Q: What does ML-r2SCAN+rVV10 give for Ca15Si3Hg6N5 (P-3m1)?
A: The real part of the dielectric function at 633 nm is 4.4.